Surrogate-model predictions for materials that may not exist:

We ran ML-r2SCAN on NaY(CN2)2 (Pbcn) (remark: without LO-TO splitting) and found that its maximum zone-center phonon frequency (no LO-TO splitting) is 2246 1/cm.

When C18H20N4O4 (P1) is calculated with ML-r²SCAN+rVV10 (remark: without LO-TO splitting), the maximum zone-center phonon frequency (no LO-TO splitting) is 3246 1/cm.

When Y2Fe2O5Te2 (I4/mmm) is calculated with ML-r²SCAN+rVV10 (remark: without LO-TO splitting), the maximum zone-center phonon frequency (no LO-TO splitting) is 628 1/cm.

When NaSmF4 (I41/a) is calculated with ML-r2SCAN (remark: without LO-TO splitting), the maximum zone-center phonon frequency (no LO-TO splitting) is 430 1/cm.

We ran ML-r2SCAN on HfZr2Ti3Si6 (P21/m) (remark: without LO-TO splitting) and found that its maximum zone-center phonon frequency (no LO-TO splitting) is 442 1/cm.

When Ba2TeO5 (C2/c) is calculated with ML-r2SCAN (remark: without LO-TO splitting), the maximum zone-center phonon frequency (no LO-TO splitting) is 734 1/cm.

When Ca2YGa3HfSi2O14 (C2) is calculated with ML-HSE06 (remark: without LO-TO splitting), the maximum zone-center phonon frequency (no LO-TO splitting) is 1000 1/cm.

When Tb3SbO7 (Cmcm) is calculated with ML-r2SCAN (remark: without LO-TO splitting), the maximum zone-center phonon frequency (no LO-TO splitting) is 799 1/cm.

We ran ML-r²SCAN+U on LuIn2Sb3Te3Se6 (R3m) (remark: without LO-TO splitting) and found that its maximum zone-center phonon frequency (no LO-TO splitting) is 207 1/cm.

We ran ML-r²SCAN+rVV10 on Sr2HOCl (P3m1) (remark: without LO-TO splitting) and found that its maximum zone-center phonon frequency (no LO-TO splitting) is 1009 1/cm.

We ran ML-r²SCAN+U on MgNiZrO4 (P21/c) (remark: without LO-TO splitting) and found that its maximum zone-center phonon frequency (no LO-TO splitting) is 694 1/cm.

We ran ML-r2SCAN on Mn6GaGe (P-6m2) (remark: without LO-TO splitting) and found that its maximum zone-center phonon frequency (no LO-TO splitting) is 264 1/cm.

We ran ML-r²SCANh on Ba2Mg2H2O3 (P21/m) (remark: without LO-TO splitting) and found that its maximum zone-center phonon frequency (no LO-TO splitting) is 1058 1/cm.

We ran ML-r2SCAN on Ti3NbAl2C2 (P3m1) (remark: without LO-TO splitting) and found that its maximum zone-center phonon frequency (no LO-TO splitting) is 658 1/cm.

We ran ML-r²SCAN+rVV10 on Be23Si3P14 (Pm) (remark: without LO-TO splitting) and found that its maximum zone-center phonon frequency (no LO-TO splitting) is 686 1/cm.

We ran ML-r²SCAN+rVV10 on GaGeAsSe (P3m1) (remark: without LO-TO splitting) and found that its maximum zone-center phonon frequency (no LO-TO splitting) is 311 1/cm.

When BaAu2F8 (I422) is calculated with ML-r2SCAN (remark: without LO-TO splitting), the maximum zone-center phonon frequency (no LO-TO splitting) is 602 1/cm.

When AlP3O9 (P42/mnm) is calculated with ML-r2SCAN (remark: without LO-TO splitting), the maximum zone-center phonon frequency (no LO-TO splitting) is 1350 1/cm.

We ran ML-r2SCAN on ScHfNbO6 (P42nm) (remark: without LO-TO splitting) and found that its maximum zone-center phonon frequency (no LO-TO splitting) is 817 1/cm.

We ran ML-r²SCAN+rVV10 on RbNaSnTe5 (I4/mcm) (remark: without LO-TO splitting) and found that its maximum zone-center phonon frequency (no LO-TO splitting) is 198 1/cm.

When MgAs3O8 (Cm) is calculated with ML-r2SCAN (remark: without LO-TO splitting), the maximum zone-center phonon frequency (no LO-TO splitting) is 941 1/cm.

We ran ML-r2SCAN on CuScS2 (P2/m) (remark: without LO-TO splitting) and found that its maximum zone-center phonon frequency (no LO-TO splitting) is 358 1/cm.

When CH3TlO3 (Pna21) is calculated with ML-r²SCAN+rVV10 (remark: without LO-TO splitting), the maximum zone-center phonon frequency (no LO-TO splitting) is 3486 1/cm.

When As5O9 (P-1) is calculated with ML-r²SCAN+U (remark: without LO-TO splitting), the maximum zone-center phonon frequency (no LO-TO splitting) is 921 1/cm.

When NiPbO3 (R-3) is calculated with ML-HSE06 (remark: without LO-TO splitting), the maximum zone-center phonon frequency (no LO-TO splitting) is 578 1/cm.

We ran ML-r²SCAN+rVV10 on K2HoCdGaBr10 (I4/mmm) (remark: without LO-TO splitting) and found that its maximum zone-center phonon frequency (no LO-TO splitting) is 258 1/cm.

We ran ML-r2SCAN on FSc3 (I4/mmm) (remark: without LO-TO splitting) and found that its maximum zone-center phonon frequency (no LO-TO splitting) is 320 1/cm.

When LiCuPuS3 (P21/m) is calculated with ML-PBEsol+U (remark: without LO-TO splitting), the maximum zone-center phonon frequency (no LO-TO splitting) is 348 1/cm.

When Li2Ti3Pd2AuIn3 (I-4m2) is calculated with ML-HSEsol (remark: without LO-TO splitting), the maximum zone-center phonon frequency (no LO-TO splitting) is 414 1/cm.

We ran ML-r2SCAN on Ca2SiF8 (C2/m) (remark: without LO-TO splitting) and found that its maximum zone-center phonon frequency (no LO-TO splitting) is 766 1/cm.

We ran ML-r²SCAN+rVV10 on BrO2N (R-3) (remark: without LO-TO splitting) and found that its maximum zone-center phonon frequency (no LO-TO splitting) is 1680 1/cm.

When RaCdHfS4 (Ama2) is calculated with ML-r²SCAN+rVV10 (remark: without LO-TO splitting), the maximum zone-center phonon frequency (no LO-TO splitting) is 387 1/cm.